amorphous Co95Hf5 oxide by ML-DFT (r2SCAN) (remark: a learned potential made the glass) => static dielectric constant 14.1
amorphous Ca53B47 oxide by ML-DFT (r2SCAN) (remark: a learned potential made the glass) => static dielectric constant 9.6
amorphous W61Mo39 oxynitride with 50% N by ML-DFT (r2SCAN) (remark: a learned potential made the glass) => static dielectric constant 18.6
melt-quenched amorphous W0.77B0.23OxNy (N/(N+O) = 0.26) by ML-DFT (r2SCAN) (remark: a learned potential made the glass) => static dielectric constant 12.8